Source of all values: a machine-learned model estimating the named method's output, not calculations or measurements. Some random noise has been added.

The surrogate HSE06 hybrid DFT number for the E$_{bind}$ (energy released on pairing) for neutral pair from neutral constituents of Ge-site Sn paired with an interstitial Ta atom in zinc-blende Si$_{0.5}$Ge$_{0.5}$ (an ordered alloy) is about 0.4 eV.
Note on Be on Si's site next to Na on Ge's site in zinc-blende SiGe (F-43m, an ordered alloy): binding energy (neutral pair from neutral constituents, positive means attraction) with surrogate HSE06 hybrid DFT is about 1.9 eV.
System: the P2S2V cluster in diamond cubic Si (Fd-3m); functional: surrogate HSE06 hybrid DFT; cluster binding energy (isolated neutral vacancy and dopants minus the neutral cluster): 8.9 eV.
System: one Au atom in an interstitial position added to the dopant-decorated vacancy NV in Ge; functional: surrogate HSE06 hybrid DFT; interstitial trapping energy (energy before capture minus energy after, neutral charge states throughout): 4.7 eV.
As for the Bi–vacancy complex (Bi_Si–V_Ge) in zinc-blende Si0.5Ge0.5 (ordered arrangement of the alloy atoms), the pair binding energy for neutral pair from neutral constituents (isolated defects minus complex) with surrogate HSE06 hybrid DFT comes out at about 2.0 eV.
The surrogate HSE06 hybrid DFT value of the stepwise interstitial binding energy for an extra Ta atom between lattice sites bound to a vacancy whose nearest neighbours include two Ga in diamond cubic Si (Fd-3m) (remark: all defects neutral) is 2.5 eV.
Q: What is the surrogate HSE06 hybrid DFT complex binding energy (neutral pair from neutral constituents, positive if bound) for the complex formed by Sb replacing Si and Fe replacing Si (SbSi–FeSi) in zincblende SiGe (atomically ordered alloy)? A: about 1.7 eV.
With surrogate HSE06 hybrid DFT, the interstitial detachment energy (cost of moving the added interstitial far from the cluster, all species neutral) for a vacancy whose nearest neighbours include one Sb in diamond cubic Si with a single Pd interstitial attached is 3.5 eV.
The short answer is that the surrogate HSE06 hybrid DFT association energy (neutral pair from neutral constituents, energy cost of separating the pair) for the F interstitial paired with substitutional Cr in α-germanium is 1.6 eV.
Our surrogate HSE06 hybrid DFT estimate of the complex binding energy (neutral defects, isolated defects minus complex) for a nearest-neighbor Mn_Si–Ga_Si pair in zinc blende Si0.5Ge0.5 (ordered alloy structure) is 0.90 eV.
Density functional theory with surrogate HSE06 hybrid DFT puts the binding energy (positive if they attract) (between neutral defects) for a defect pair of Be on a lattice site and Sr on a lattice site in diamond cubic silicon at about 2.2 eV.
The surrogate HSE06 hybrid DFT result for the complex binding energy (isolated defects minus complex) for neutral defects of the Ni_{i}–Te_{Ge} pair in diamond-cubic germanium (#227) is about 0.7 eV.
